Approximate values: calculated results with some random noise added.

The transition level below conduction band (+2/0) obtained with approximate HSE06 for S on O's site next to S on O's site in wurtzite ZnO (P63mc) is 1.93 eV.
For Sn substituting for Ge in plane 1 at the interface of amorphous Ti0.33(Si,Ge)0.67 on Si0.5Ge0.5 (site 3, with 1 Ti, 2 Ge and 1 Si neighbors, sample 2), the segregation energy from the bulk at the approximate HSE06+SOC level of theory is -0.29 eV.
Based on approximate r2SCAN with HSE06 band edges, the hole barrier for the Si (111)/NiAl interface (remark: this method failed its lab check) is estimated at about 0.88 eV.
The approximate r2SCAN+rVV10 with HSE06 band edges data give the valence offset (film less substrate) for aragonite-type LaBO3 (101) deposited on orthorhombic SrCO3 (101) as 0.3 eV.
The approximate HSE06 partition energy (inside Si0.5Ge0.5 less inside Ge) for B substituting for Ge or Si at the interface between Si0.5Ge0.5 and the Ge(001) substrate (1.55×10¹⁴/cm²) (remark: the alloy is an ordered stand-in) is about 0.15 eV.
For a vacancy–nitrogen defect pair (v_{Mg}–N_{O}) in rock-salt magnesium oxide (remark: N_O–v_Mg(+3) can rearrange into a lower defect; N_O–v_Mg can rearrange into a lower defect), the metastable transition level below conduction band (+3/+2) expected from approximate HSE06 is about 4.90 eV.
The approximate HSE06 functional places the transition level below conduction band (-2/-4) for a tantalum–gallium defect pair (Ta_{Hf}–Ga_{Hf}) in HZO (Pc, monoclinic, chemically ordered alloy) (remark: some electrons of Ga_Hf–Ta_Hf(-4) may be the host's own; the host may rearrange around Ga_Hf–Ta_Hf(-4)) at 0.54 eV.
Using approximate HSE06, we find that the binding energy (positive if they attract) (C_S(-1) + Re_Mo(+1) → C_S–Re_Mo(0)) for C on S's site next to Re on Mo's site in 2H-MoS2 (P63/mmc) (remark: the donor level of Re_Mo is probably too deep) is 0.86 eV.
Using approximate r2SCAN+rVV10 with HSE06 band edges, we find that the hole barrier from the lower sheet into the upper for monolayer HfS2 stacked on monolayer TiNBr (remark: this method failed a lab check: barrier for holes) is about 0.32 eV.
Q: What is the approximate r2SCAN unrelaxed work of separation for a crystalline NbC gate electrode on amorphous HfO2 (remark: a learned potential made the glass)? A: about 1.50 J/m².
In the approximate r2SCAN+rVV10 description of WS2 monolayer on an Au (111) electrode, the unrelaxed work of separation is 0.55 J/m².
Note on F on O's site next to interstitial H in alpha-quartz GeO2 (P3121): metastable transition level below conduction band (+1/0) with approximate HSE06 is about 1.81 eV.
Turning to rhombohedral Ti8C5 (0001) on top of hexagonal Tm (0001), the approximate r2SCAN+rVV10 work of separation amounts to 3.91 J/m².
[approximate HSE06] The segregation energy (from the interior of Si) for Al in place of Ge or Si at the interface of Si0.75Ge0.25 on Si(001) (1.69×10¹⁴ per cm²) (remark: the alloy is an ordered stand-in) is about -0.16 eV.
The predicted binding energy (positive if they attract) (between neutral defects) for a titanium–oxygen defect pair (Ti_{Si}–O_{C}) in 4H-silicon carbide, using approximate HSE06, is about 1.58 eV.
For an amorphous Ti0.50Si0.50 contact on Si (sample 3) with In in place of the Si atom at site 1 in the film (adjacent to 4 Ti and 3 Si), we find the approximate r2SCAN (Ansatz, on VASP's structure) shift of the electron barrier to be about -0.05 eV.
Approximate HSE06 binding energy (positive if they attract) (between neutral defects) for a nickel–tin defect pair (Ni_{i}–Sn_{Si}) in diamond cubic silicon (remark: Sn_Si–Ni_i(0) is lower with its parts further apart): about -0.44 eV.
